Estimates, from a fitted model

# ML-estimated characteristic Debye temperature [kelvins]; ML-estimated volume modulus [GPa]; ML-estimated average atomic volume [Å³]; ML-estimated formation energy [eV/atom]; ML-estimated Young modulus [GPa]
GdSbPt (space group P-6m2) 240 111 23.2 -1.2 130
NbFeAs 420 187 14.31 -0.52 250
Be39Cd2P7 810 111 9.88 -0.11 220
TiB4 1200 239 8.19 -0.59 480
Mg0.9Zn0.1Sb 240 43.1 27.1 -0.36 55
Mn2Fe1.3Co0.7P2 480 146 11.74 -0.56 230
ordered TaSi0.5Ge0.5 350 204 15.77 -0.42 250
SrMgAsF 350 55 20.9 -2.2 80
ScGaRe2C 330 207 14.13 -0.40 230
La0.92Nd0.08Co2Ge2 370 104 17.36 -0.59 160
Ba0.15Sr0.85Mn2As2 260 46.2 23.2 -0.80 72
SrLa12HgGe10 240 58 28.6 -0.9 80
LiPrSi 350 59 21.9 -0.61 90
HoPRu 330 159 17.11 -1.2 190
Ca0.3Sr0.7Pd3P 230 111 17.46 -0.8 120
Zn0.56Fe0.44O 430 148 10.86 -1.7 130